1. Fe3Co4Sn in Im-3m: ML-GGA-PBEsol G-modulus 87 GPa
2. Sn(101)/ML MoTe2 junction: ML-r2SCAN+rVV10 ideal work of separation (unrelaxed) 0.40 J/m^2
3. β-Ga2O3(100) covered by ScPt: ML-r2SCAN with HSE06 band edges (remark: this method failed a lab check) electron injection barrier 0.09 eV
4. Mg2AsSe in Pmna: ML-r²SCAN predicted energy gap 1.03 eV
5. SbNF10 in P-1: ML-HSE high-frequency dielectric constant ε∞ 1.91
6. ZnCrF5 in C2/c, (11-2) surface, from the bulk band edges: ML-HSE ionisation energy 9.33 eV
7. MgHg2CdS4 in I-42m: ML-r2SCAN and r2SCAN+rVV10 high-frequency dielectric constant ε∞ 6.22
8. Tb6Mg3Zn21Cr2Se36 in F-43m, Se on the Zn site (SeZn), under the most favorable growth conditions for the defect: ML-r2SCAN with HSE06 band edges (remark: further charges may be stable) formation energy with the Fermi level at midgap 1.55 eV